Compound  Symmetry  Case  Functional  Remark  Result
tetragonal NaAlTe2  No. 140  -  ML-r2SCAN+rVV10  -  static dielectric constant κ 15.3
In0.8125Ga0.1875As0.375P0.625/AlP on Al0.3125Ga0.6875Sb(001)  -  -  ML-HSE06+SOC  this method failed a lab check  E_c(second layer) - E_c(first layer) 0.19 eV
trigonal CaZr4Sc8PdS16  No. 156  -  ML-r2SCAN+rVV10  -  E_f -2.04 eV per atom
tetragonal HfAu4 (001) surface  No. 87  -  an ML model of the study of adsorption in HSE06 (starting from r2SCAN's structures)  -  adsorption energy E_ads of N at the HSE06 level 1.17 eV
triclinic C12H8CuN3O3S  No. 2  -  ML-r2SCAN+rVV10  -  hole mass 8.2 mₑ
rhombohedral TlMnCl3  No. 148  at 300 K  ML-r2SCAN+U  -  phonon thermal conductivity of the isotopically pure crystal 0.64 W/(m·K)
triclinic Li3Ca3HfAsN6  No. 1  -  ML-DD-RSH-CAM  -  predicted band gap 3.96 eV
NaLiNdCuOSeS  Pmmn  -  ML-r2SCAN+rVV10  -  hole mass 1.08 mₑ
LaYO3/LaAlxY1−xO3 (x = 0.5) on K0.5Ag0.5Ta0.25Sb0.75O3(001)  -  -  an ML model of a dielectric-dependent hybrid+SOC  this method failed a lab check  E_c(second layer) - E_c(first layer) -0.16 eV
orthorhombic ZrPt2 (110) surface  No. 71  -  ML-RPBE  -  ΔE_H (RPBE) -0.22 eV
orthorhombic Fe3Ge5 (110) surface  No. 65  -  ML-r²SCAN  -  electron work function 4.58 eV
orthorhombic Ca2AcCuS4  No. 63  Dy_Ac  ML-HSE  further charges may be stable; 4f levels left out  transition level ε(+/0) measured from the VBM 0.01 eV